{"compound": "trigonal Fe4Nb2NiPdTi2", "space_group": "P3m1", "method": "ML-DFT-r2SCAN", "predicted band gap [eV]": 0.00}
{"compound": "monoclinic O5OsY2", "space_group": "C2/c", "method": "ML-DFT-r2SCAN", "formation energy [eV per atom]": -2.78}
{"compound": "RhAuBe2", "space_group": "Fm-3m", "system": "(210) surface", "method": "ML-DFT-r2SCAN", "work function [eV]": 4.70}
{"compound": "Au2SiSb", "space_group": "R-3m", "system": "(10-17) surface", "method": "ML-DFT-r2SCAN", "work function [eV]": 4.62}
{"compound": "SrCN2", "space_group": "R-3m", "system": "Te on N's site, in the growth that favours it most", "method": "ML-r2SCAN with HSE06 band edges", "remark": "further charges may be stable", "formation energy with Fermi level in mid gap [eV]": 4.01}
{"compound": "cubic CoIr2Mo2O3Ti3", "space_group": "Fd-3m", "system": "(110) slab", "method": "ML-DFT-PBEsol", "surface energy [J/m²]": 2.25}
{"compound": "cubic lead manganese tungstate", "space_group": "Fm-3m", "method": "ML-r2SCAN+U", "bulk modulus [GPa]": 140}
{"compound": "orthorhombic Cu2Ge2Sc5", "space_group": "Cmce", "method": "ML-DFT-r2SCAN", "bulk modulus [GPa]": 87}
{"compound": "Pd2SiP", "space_group": "Pbca", "system": "(010) surface", "method": "ML-RPBE", "adsorption energy of O by RPBE [eV]": -0.20}
{"compound": "ZnO", "space_group": "P63mc", "system": "interstitial Ag", "method": "an ML model of the study of a defect (r2SCAN, against HSE06's band edges)", "remark": "further charges may be stable", "defect's formation energy in mid-gap, under the growth that favours it [eV]": 3.14}
{"compound": "Hg0.3125Mg0.6875Te/Cd0.875Mg0.125Se0.1875Te0.8125 on CdTe(001)", "method": "ML-HSE06+SOC", "remark": "this method failed a lab check", "electron barrier from the first layer into the second [eV]": -0.19}
{"compound": "Sr3FeN5", "space_group": "I4/mcm", "method": "ML-r2SCAN+U", "shear modulus [GPa]": 44.1}
{"compound": "trigonal Nd3O14Rh5Si", "space_group": "P3", "method": "ML-DFT-r2SCAN", "static dielectric constant": 20.2}
{"compound": "RaFeNiAs2", "space_group": "I4/mmm", "method": "ML-DFT-r2SCAN", "bulk modulus [GPa]": 63}
{"compound": "amorphous (ZrO2)0.87(Y2O3)0.068(La2O3)0.062", "method": "ML-r2SCAN+rVV10", "remark": "a learned potential made the glass", "formation energy [eV/atom]": -3.72}
{"compound": "MgAl2S4", "space_group": "Cmcm", "method": "ML-DFT-r2SCAN", "remark": "without LO-TO splitting", "highest zone-center phonon frequency [cm⁻¹]": 537}
{"compound": "monoclinic Ca8MgZn2", "space_group": "C2/m", "method": "ML-DFT-r2SCAN", "bulk modulus [GPa]": 22.5}
{"compound": "tetragonal Pt6SnTe", "space_group": "I4mm", "system": "(110) slab", "method": "ML-DFT-r2SCAN", "work function [eV]": 4.82}
{"compound": "trigonal Ba3Cu2Zn", "space_group": "P-3m1", "method": "ML-DFT-r2SCAN", "bulk modulus [GPa]": 20.9}
{"compound": "amorphous (SnO2)0.765(Al2O3)0.204(In2O3)0.031", "method": "ML-DFT-r2SCAN", "remark": "a learned potential made the glass", "static dielectric constant": 13.0}
{"compound": "film of In (101) on BiGaO3 (001)", "method": "ML-r2SCAN+rVV10 with HSE06 band edges", "remark": "this method failed a lab check", "electron barrier [eV]": 0.30}
{"compound": "amorphous Ge22As18Te26S34 (at.%)", "method": "ML-r2SCAN+rVV10", "remark": "a learned potential made the glass", "Young's modulus [GPa]": 19.6}
{"compound": "P63/mmc YCuO2(10-10) on Pnma SrGd2O4(001)", "method": "ML-r2SCAN+rVV10 with HSE06 band edges", "remark": "4f levels left out", "valence offset (film less substrate) [eV]": 1.11}
{"compound": "amorphous Ge40Te40Se20", "method": "ML-r2SCAN+rVV10", "remark": "a learned potential made the glass", "density [g/cm³]": 5.12}
{"compound": "Bi3GaAl2W2Se13", "space_group": "P312", "method": "ML-HSE06+D3", "predicted band gap [eV]": 1.00}
{"compound": "monoclinic Au2LaNi", "space_group": "C2/c", "method": "ML-DFT-r2SCAN", "predicted band gap [eV]": 0.00}
{"compound": "a-Y0.7Sr0.3N2.05–1L WS2 interface", "method": "ML-r2SCAN with hybrid band edges", "remark": "a learned potential made the glass; this method failed a lab check", "electron barrier [eV]": 1.60}
{"compound": "orthorhombic MgMnO4Ti", "space_group": "Imma", "method": "ML-DFT-r2SCAN", "electronic permittivity by r2SCAN": 4.97}
{"compound": "BaRu2S4", "space_group": "I41/acd", "system": "(001) surface", "method": "ML-DFT-r2SCAN", "ionization potential [eV]": 3.95}
{"compound": "largely disordered Cd on an a-ZrO2 substrate", "method": "ML-DFT-r2SCAN", "remark": "a learned potential made the glass; this method failed a lab check", "effective work function [eV]": 3.88}
{"compound": "tetragonal CoF6FeNi", "space_group": "P4_2nm", "system": "for T = 300 K", "method": "ML-r2SCAN+U", "isotopically pure lattice thermal conductivity [W/(m K)]": 8.6}
{"compound": "diamond (110) covered by Sc2Pt", "method": "ML-r2SCAN with HSE06 band edges", "remark": "this method failed a lab check", "electron barrier [eV]": 4.33}